Neural-network predictions:

When a substitutional nitrogen impurity at the oxygen site (NO) in LiGeBO₄ (space group I4̄) is calculated with ML-DD-RSH-CAM (remark: further charges may be stable), the transition level above valence band (0/-1) is 5.5 eV. We ran ML-r2SCAN, quasi-harmonic to first order on NiYBi (space group Pm-3n) and found that its mean linear thermal expansion at 300 K by r2SCAN is 12 10⁻⁶/K. We ran ML-r2SCAN meta-GGA on the (100) surface of Au5PdBi2 (space group P-4m2) and found that its surface energy is 0.6 J/m2. We ran ML-r2SCAN+rVV10 on the neutral palladium vacancy (VPd) in PdSeS (space group P2₁2₁2₁) (Pd-rich chemical potentials) and found that its formation energy is 1.5 eV. When Na₃Ca₂RuO₆ (space group P1̄) is calculated with ML-DD-r2SCANH, the estimated band gap is 3.8 eV. When Pt₆ZnSb (space group Fm3̄m) is calculated with ML-r2SCAN meta-GGA, the estimated band gap is 0.0 eV. We ran ML-r2SCAN meta-GGA on Na₃Nb₄BiO₁₃ (space group C2/c) and found that its estimated band gap is 3.0 eV. We ran ML-r2SCAN meta-GGA on KNaWO₂F₄ (space group P4/nmm) and found that its estimated band gap is 3.7 eV. When Sc₃Rh₇As₄ (space group C2/m) is calculated with ML-r2SCAN meta-GGA, the plasma frequency is 2.6 eV. When the (001) surface of TiV₂WO₁₀ (space group P2₁) is calculated with ML-r2SCAN meta-GGA, the adsorption energy of O by r2SCAN is 3.6 eV. When rhombohedral RbTmO₂(101̄4) on a cubic InSe(100) substrate is calculated with ML-r2SCAN+rVV10 (remark: this method failed a lab check), the work of separation is 0.6 J/m². We ran ML-r2SCAN+rVV10 on glassy (In₂O₃)₀.₂₇(ZnO)₀.₅₄(Ga₂O₃)₀.₁₀₉(Al₂O₃)₀.₀₈ (remark: a learned potential made the glass) and found that its formation energy is -1.9 eV/atom. We ran ML-r2SCAN meta-GGA on a film of TiPt on SiO₂ (remark: a learned potential made the glass) and found that its unrelaxed work of separation is 2.0 J/m². When the Sc–GaN(0001̄) interface is calculated with ML-r2SCAN with HSE06 band edges (remark: this method failed a lab check), the electron barrier is 0.3 eV. When the neutral gallium vacancy (VGa) in Ga₂SiTe (space group I4̄2d) (Ga-rich chemical potentials) is calculated with ML-r2SCAN+rVV10, the formation energy is 2.2 eV. We ran ML-r2SCAN meta-GGA on largely disordered TiRu on amorphous Al2O3 (remark: a learned potential made the glass; this method failed a lab check) and found that its effective work function is 4.0 eV.